Surrogate-model predictions

According to estimated r2SCAN+rVV10, CuAu (101) bonded to Sr-terminated SrVO3 (001) (remark: this method has passed no lab check, and failed one on pairs that react) has a reversible work per unit area to separate the interface into two free surfaces of 1.16 J m-2.